Neural-network predictions for materials that may not exist:

[ML-r²SCAN] Au20Ag7ZnBa24 (I-4): unscreened Drude plasma frequency ħω_p = 2.1 eV
[ML-r²SCAN] Cr4N3F (Cmmm): unscreened Drude plasma frequency ħω_p = 2.5 eV
[ML-r²SCAN] PtPdNiFe (I-4m2): unscreened Drude plasma frequency ħω_p = 5.9 eV
[ML-r²SCAN] ZnSc2Ca2 (P4/mbm): unscreened Drude plasma frequency ħω_p = 2.0 eV
[ML-r²SCAN] InScV2N4 (Imma): unscreened Drude plasma frequency ħω_p = 1.9 eV
[ML-r²SCAN] HoPdIn5 (P4/mmm): unscreened Drude plasma frequency ħω_p = 5.6 eV
[ML-r²SCAN] ZnLa2Ge3 (Pmm2): unscreened Drude plasma frequency ħω_p = 3.3 eV
[ML-r²SCAN] Ca2InIr7 (P-4m2): unscreened Drude plasma frequency ħω_p = 3.1 eV